Machine-learning estimates, not calculations

Crystal  Space group  Case  Theory  Result
silicon  -  Na interstitial paired with one N atom in place of a host Si atom at nearest-neighbour distance  estimated HSE06  neutral complex dissociation energy 1.38 eV
monoclinic HfO2  P21/c  La substituting for Hf with the Ni interstitial as its nearest neighbour  surrogate HSE06  energy lowering upon pairing, La_Hf(-1) + Ni_i(-1) → La_Hf–Ni_i(-2) 0.21 eV